Rough figures, taken from calculations and perturbed at random.

We consider $\mathrm{Vac_{Ta}}$-mediated $\mathrm{Zr_{Ta}}$ diffusion in Ta (Im$\bar{3}$m, cubic, bcc), for which the approximate r2SCAN three-dimensional migration energy is 1.29 eV.
The approximate r2SCAN prediction for the partitioning energy (bulk AlN minus bulk GaN) of the As-on-N substitutional defect at the interface of AlN on (0001)-oriented GaN (2.85×10¹⁴ per cm²) is about 1.62 eV.
The value we adopt for the approximate r²SCAN+rVV10 with HSE06 band edges valence band offset (InAs relative to LaAlO$_{3}$) of F-43m InAs(110) on R-3c LaAlO3(11-20) is 2.8 eV.
Density functional theory with approximate HSE06 puts the partitioning energy (bulk In$_{0.25}$Ga$_{0.75}$N minus bulk GaN) for In$_{0.25}$Ga$_{0.75}$N on GaN(0001) with Cu incorporated interstitially at the interface (2.85×10¹⁴ per cm²) at about -0.38 eV.
Result for $\mathrm{Vac_{Cd}}$-mediated $\mathrm{Cu_{Cd}}$ diffusion in CdTe (triply negative) (remark: The guest and the vacancy have formal charges of one sign, so they may repel, and be kept together only by the definition), approximate r2SCAN level, highest solute-jump saddle-point energy E$_{sp}$: about 1.1 eV.
Approximate HSE06 puts the metastable transition level ε(6+/5+) measured from the VBM for a defect pair of an Al dopant on a Ti site and a N dopant on an O site (AlTi–NO) in anatase (TiO$_{2}$) (remark: Al_Ti–N_O(+6) may not be converged) at 3.25 eV.
Using approximate r2SCAN, we find that the upper-bound migration barrier for 3D percolation for $\mathrm{Vac_{La}}$-mediated $\mathrm{Y_{La}}$ diffusion in La$_{2}$O$_{3}$ (P$\bar{3}$m1, trigonal, hexagonal, triply negative) is about 2.39 eV.
If you need the Φ$_{Bn}$ shift for the Ga_Si defect coordinated to 2 Ti and 4 Si at site 3 in plane 2 of Si/a-Ti$_{0.50}$Si$_{0.50}$ junction sample 14, approximate HSE06 (VASP, unrelaxed, k points: 2) gives 0.16 eV.
Estimated three-dimensional migration energy for Zr migration by the interstitial mechanism in Y3Al5O12 (Ia-3d, garnet, charge +4) (remark: In r2SCAN a form with the displaced host atom further from the guest, or the host further rearranged, lies up to 0.2 eV below the lowest compact form) (approximate HSE06): 2.0 eV.
For PdH/Si (100) (remark: this method failed its lab check), the n-type SBH expected from approximate r²SCAN with HSE06 band edges is about 0.25 eV.
The upper-bound migration barrier for 3D percolation for interstitial Al ($\mathrm{Al_{i}}$) diffusion in HfSiO$_{4}$ (I4$_{1}$/amd, tetragonal, zircon-type, triply positive), according to approximate r2SCAN, is 2.16 eV.
Result for a defect pair of a F dopant on an O site and an Al vacancy defect (FO–VAl) in θ-Al$_{2}$O$_{3}$ (C2/m, monoclinic), approximate PBE0 level, transition level ε(−/2−) measured from the VBM: 2.37 eV.
This section concerns the junction between ZnSe and ZnS$_{1-x}$Te$_{x}$ (x = 0.375), pseudomorphic on ZnSe(001), whose conduction band offset (ZnS$_{0.625}$Te$_{0.375}$ relative to ZnSe) in approximate HSE06 + spin-orbit coupling is 0.14 eV.
If you need the binding energy E$_{b}$ (energy cost of separating the pair) for $\mathrm{Hf_{Al}}$ (q = 0) + $\mathrm{Vac_{Al}}$ (q = -3) → ($\mathrm{Hf_{Al}}$–$\mathrm{Vac_{Al}}$) (q = -3) for a defect pair of a Hf dopant on an Al site and an Al vacancy defect (HfAl–VAl) in alpha-Al$_{2}$O$_{3}$ (remark: v_Al can rearrange into a lower defect), approximate HSE06 gives about 0.46 eV.
In the case of interstitial Ge ($\mathrm{Ge_{i}}$) diffusion in MoS$_{2}$ (P6$_{3}$/mmc, hexagonal, bulk 2H, doubly positive) (remark: r2SCAN's barrier changed by -0.16 eV from the smaller supercell to the larger, so it may not be converged in the cell's size), the 2D migration barrier in the (0 0 1) plane from approximate r2SCAN is 1.2 eV.
Note that the approximate r²SCAN+rVV10 with HSE06 band edges valence band offset (Ga$_{2}$O$_{3}$ relative to Li$_{2}$PdO$_{2}$) for Li$_{2}$PdO$_{2}$ (001) (Immm) covered by Ga$_{2}$O$_{3}$ (100) (C2/m) is about -1.35 eV.
Within approximate HSE06, the binding energy E$_{b}$ (energy cost of separating the pair) for neutral defects for a defect pair of a B dopant on a Si site and interstitial H ($\mathrm{B_{Si}}$–$\mathrm{H_{i}}$) in alpha-quartz SiO$_{2}$ (P3$_{2}$21, trigonal) comes to 6.39 eV.
For a defect pair of a W dopant on a Mo site and a S vacancy defect (WMo–VS) in molybdenite (MoS$_{2}$) (P6$_{3}$/mmc, hexagonal), approximate r2SCAN gives the energy of the lowest-lying structure found with net charge 0 and pair distance 5.08 Å, referenced to the closest pair as about 0.03 eV.
